Machine-learning estimates for real and hypothetical materials (not first-principles results):

With ML-DFT (r2SCAN), we obtain for the (130) surface of Zr3InN in Cmcm a work function φ of 3.79 eV.
With ML-r2SCAN+rVV10, we obtain for C10H10Br2O3 in P21 a heat of formation of -0.23 eV per atom.
Calculations on Sr2Sm2Sn2O in I4/mmm with ML-DFT (r2SCAN) yield a Drude plasma energy ħΩ_p of 1.08 eV.
With ML-r2SCAN with HSE06 band edges, we obtain for a Se vacancy (VSe) in Sr8Li15Al3Si2Se16 in P1 (remark: further charges may be stable) a (0/-1) thermodynamic transition level above the valence band edge of 2.06 eV.
Calculations on YMnAl2Cu10 in Cmcm with ML-DFT (r2SCAN) yield an estimated Eg of 0.00 eV.
Calculations on V7C8 in P-1 with ML-PBEsol+U (remark: without LO-TO splitting) yield a highest-frequency Γ mode without LO–TO splitting of 823 cm-1.
Calculations on FeAl(PO4)2 in C2/m with ML-PBE0 yield a heat of formation of -2.42 eV per atom.
With ML-DFT (r2SCAN), we obtain for CaSnGeO5 in C2/c an ε∞ of 3.41.
Calculations on Ca2PbSiTeSe3 in Pmmm with ML-r2SCAN+rVV10 yield a bulk modulus K of 49.7 GPa.
With ML-r2SCAN+rVV10 with HSE06 band edges, we obtain for Al(111) bonded to YVO4(110) a Schottky barrier height for electrons of 0.27 eV.
With ML-HSE06+SOC, we obtain for AlAsSb (75% Sb)/InAs, coherently strained to (001)-oriented GaSb (remark: this method failed a lab check) a valence band offset ΔEv (positive if lower in InAs) of 0.10 eV.
Calculations on an amorphous SiO2/HfO2 gate stack with 75% Dy–25% Ti oxide dipole layer with ML-DFT (r2SCAN) (remark: a learned potential made the glass; this method failed a lab check; the HfO2 is largely crystalline) yield a shift in threshold voltage of -0.279 V.
Calculations on an Ag2F(10-10)/LaO2(100) (P4_2/mnm) stack with ML-r2SCAN+rVV10 (remark: this method failed a lab check) yield a work of separation of 1.18 J m-2.
With ML-DFT (r2SCAN), we obtain for CsSrI3 (cesium strontium iodide) in Cmcm an εs of 6.8.
With ML-r2SCAN+rVV10 with HSE06 band edges, we obtain for Pm-3m RuAl(110) on R-3m KTbS2(10-11) (remark: this method failed a lab check; 4f levels left out) a Schottky barrier height for electrons of 0.89 eV.
Calculations on Ba2TeF2 in I4/mmm with ML-DFT (r2SCAN) yield an effective mass (holes) of 0.84 m_0.
With ML-DFT (r2SCAN), we obtain for an Y6Ir5(100) slab in Immm a work function φ of 3.41 eV.
With ML-r2SCAN with HSE06 band edges, we obtain for a Na vacancy (VNa) in NaCuPaS3 in Cmcm (under the most favorable growth conditions for the defect) (remark: further charges may be stable) a ΔHf (EF = E_VBM + Eg/2) of 0.00 eV.
Calculations on a-GaAsSe (atomic ratio Ga:As:Se = 23:11:66) with ML-r2SCAN+rVV10 (remark: a learned potential made the glass) yield a formation energy E_f of -0.33 eV per atom.
Calculations on O vacancy in La2O3 in C2/m with ML-DD-RSH-CAM (remark: further charges may be stable) yield a (+1/0) thermodynamic transition level above the valence band edge of 5.13 eV.
With ML-DFT (r2SCAN), we obtain for SrCa2Pd2 in P4/mbm a heat of formation of -0.54 eV per atom.
With ML-r2SCAN+rVV10, we obtain for dilute-limit Bi incorporation in Sb (elemental antimony) in R-3m a heat of solution ΔH_sol from the pure element of 0.19 eV.
With ML-DFT (r2SCAN), we obtain for Sr2Cu2FeAlO7 in Ima2 (at 300 K) a lattice contribution to thermal conductivity in the isotopically pure limit of 2.62 W/mK.
Calculations on a La3Ir2Cu(100) slab in Pnma with ML-DFT (r2SCAN) yield a work function φ of 2.73 eV.
With ML-r2SCAN+rVV10, we obtain for a-InTeSe (atomic ratio In:Te:Se = 18:68:14) (remark: a learned potential made the glass) a formation energy E_f of -0.12 eV per atom.
Calculations on LuNi2Au2 in I4/mmm with ML-DFT (r2SCAN) yield a bulk resistivity at room temperature of 13.0 micro-ohm cm.
With an ML model of a dielectric-dependent hybrid+SOC, we obtain for KTa0.5Sb0.5O3/SrZr0.75Ti0.25O3, coherently strained to (001)-oriented KNbO3 (remark: this method failed a lab check) a valence band offset ΔEv (positive if lower in SrZr0.75Ti0.25O3) of -0.27 eV.
Calculations on a BaGa2Se4(001) slab in Cccm (from the bulk band edges) with ML-r2SCAN+rVV10 yield an ionization potential of 4.24 eV.
Calculations on a KZr3InBi2O11(201) slab in C2 (from the bulk band edges) with ML-DFT (r2SCAN) yield an ionization potential of 6.04 eV.
Calculations on an amorphous SiO2/HfO2 gate stack with 75% U–25% Sc oxide dipole layer with ML-DFT (r2SCAN) (remark: a learned potential made the glass; this method failed a lab check; the HfO2 is largely crystalline) yield a shift in threshold voltage of -0.176 V.
With ML-DFT (r2SCAN), we obtain for a neutral Co vacancy in Y3Co2Ga9 in Fd-3m (Co-rich) a ΔEf of 0.96 eV.
Calculations on Fm-3m BaO(100) on Fm-3m Tl2PtCl6(111) with ML-r2SCAN+rVV10 (remark: this method failed a lab check) yield a work of separation of 0.45 J m-2.